Rough figures, taken from calculations and perturbed at random

Formula, Symmetry, Case, Method, Remark, Result
sinoite (disilicon dinitride oxide), -, Si-site vacancy complexed with the H interstitial, approximate HSE, the host may rearrange around v_Si–H_i(-1); the host may rearrange around v_Si(-2); v_Si can rearrange into a lower defect, association energy (energy cost of separating the pair) for V_Si^-2 + H_i^+1 ⇌ (V_Si–H_i)^-1 3.58 eV
monoclinic zirconia, -, N on the O site complexed with Sc on the Zr site, approximate HSE, -, (+1/-2) level relative to the valence band maximum 1.6 eV
GaN, P63mc, "Ti migration by the interstitial mechanism, wurtzite, charge +2, unpaired electrons: 2", approximate HSE, "If the spin changes on the way, to 0 unpaired electrons, the barrier in r2SCAN could be as low as 1.26 eV; If the spin changes on the way, to 0 unpaired electrons, the barrier in HSE06 could be as low as 1.52 eV", migration energy barrier E_m parallel to the (0 0 1) plane 1.91 eV
tetragonal strontium titanate, "I4/mcm, tetragonal", Fe on the Ti site complexed with an O-site vacancy, approximate HSE, "sensitive to the host's soft mode; the perfect host can distort, which the reference lacks", association energy (energy cost of separating the pair) for Fe_Ti^-1 + V_O^+2 ⇌ (Fe_Ti–V_O)^+1 -0.09 eV
diamond-cubic Ge, Fd-3m, Ga on Ge's site next to Sn on Ge's site, approximate HSE, -, association energy (energy cost of separating the pair) for Ga_Ge^-1 + Sn_Ge^0 ⇌ (Ga_Ge–Sn_Ge)^-1 -0.32 eV
cuprous oxide, "Pn-3m, cubic", "P_i diffusion, cuprite, q=-1", approximate r²SCAN, "1 of the search's elastic bands or relaxations gave no result, which could hide a lower path; In r2SCAN the search met a form with two or more host atoms on other elements' sites, 1.6 eV under the path's top; The lowest form's or the saddle's largest moves, in the smaller cell and then in HSE06, add up to over 0.8 Å, so HSE06's value is less sure", 3D migration barrier 1.35 eV
alumina, "C2/m, monoclinic", "Sb_i diffusion, θ-phase, q=-1", approximate r²SCAN, -, E_m along [0 1 0] 0.59 eV
yttrium oxide, "Ia-3, cubic", "Ga_i diffusion, bixbyite, q=+3", approximate r²SCAN, -, 3D migration barrier 0.65 eV
zircon-type hafnium silicate, -, Al on the Si site complexed with N on the O site, approximate HSE, -, association energy (energy cost of separating the pair) for Al_Si^-1 + N_O^+4 ⇌ (Al_Si–N_O)^+3 4.12 eV
CaF2, Fm-3m, Y on Ca's site next to a vacancy of F, approximate HSE, -, association energy (energy cost of separating the pair) for neutral defects 1.56 eV
c-silicon, -, substitutional Au dopant, approximate HSE, -, (+1/0) level relative to the valence band maximum 0.23 eV
zinc-blende SiGe, F-43m, "Ga on Si's site next to interstitial H, an ordered alloy", approximate HSE, -, (0/-2) level's depth below the conduction band minimum 0.04 eV